Machine-learning estimates, not calculations

Calculations on Pm-3m LaCd(111) on P-3m1 CaMg2Sb2(0001) with ML-r2SCAN+rVV10 (remark: this method failed a lab check: work of separation) yield a work of separation of 1.2 J/m².

Calculations on rhombohedral Ti<sub>5</sub>Al<sub>2</sub>C<sub>3</sub>(0001)/γ′-Cu<sub>3</sub>Al(100) with ML-r2SCAN+rVV10 yield a work of separation of 4.1 J/m².

Calculations on cubic CdF<sub>2</sub>(111)/MoSi2-type OsAl<sub>2</sub>(001) with ML-r2SCAN+rVV10 yield a work of separation of 1.9 J/m².

With ML-r2SCAN+rVV10, we obtain for P6/mmm ScB2(11-20) on Fm-3m TiN(100) a work of separation of 2.2 J/m².